TiMnAg₂Y₄ in R-3m | ML-r2SCAN meta-GGA | bare conduction-electron plasma energy E_p 2.54 eV
Hf₃Mn₅N₈ in R-3m | ML-r2SCAN meta-GGA | reflection dip wavelength λ_dip 547 nm
OsBi₂NiO₆ in R3 | ML-r²SCAN shifted to the HSE06 gap + SOC | energy at which direct absorption first reaches 10 per micrometre 1.79 eV
LiCa4Zn3CdFe3 in Pnma | ML-r2SCAN meta-GGA | lowest bare plasma energy over all polarisations 1.68 eV
Be3Hf2O7 in P-421m | ML-r2SCAN meta-GGA | electron polaron binding energy 247 meV
AcLa₂K₃Se₆ in C2/m | ML-r²SCAN+rVV10 | SOC-corrected cohesive energy 4.63 eV per atom
RhVO₄H₂ in Pmn2₁ | ML-r²SCAN+rVV10 | highest magnetic moment on any atom 1.08 Bohr magnetons
AgMo₃ in Cmmm | ML-r2SCAN meta-GGA | imaginary part of the interband dielectric function at 2 eV 31.3